These notes report only estimates from a machine-learned model of what the named methods would give, not calculations or measurements. Some random noise has been added.

In this work, the neutral-state binding energy for a single H atom replacing Si and the Ag_i defect in adjacent positions in the SiGe (F-43m) lattice at the ML-predicted HSE06 level is 3.29 eV.
As for Pd(111)/olivine-type BeAl2O4(100) with a sheet density of 8.3e14 C atoms per cm² between film and substrate (remark: not checked against measurements), the relaxed adhesion energy (work per area to split the interface, minimized over which surface keeps the impurity) with ML-predicted r2SCAN comes out at 0.58 J/m2.
When Se at a site normally held by O next to a single vanadium interstitial in quartz-type GeO2 is treated with ML-predicted HSE06, the pairing energy (isolated neutral defects minus neutral pair, positive if bound) is -0.05 eV.
As for Cu(111) deposited over 13.1 S atoms per square nanometre on Hf-ended aluminium diboride-type HfB2(0001) (remark: not checked against measurements), the relaxed separation work with ML-predicted r2SCAN comes out at about 1.4 J/m2.
We report the ML-predicted r2SCAN+rVV10 work of separation for Cu(111)/MnP-type NiGe(210) with 12.0 atoms/nm² of Cl between film and substrate (remark: this method has passed no lab check, and failed one on pairs that react) as 1.2 J/m².
Modelling S at an interstitial site adjacent to an extra Na atom between lattice sites in anatase TiO2 with ML-predicted HSE06, one finds that the pairing energy (isolated neutral defects minus neutral pair, positive if bound) is 2.4 eV.
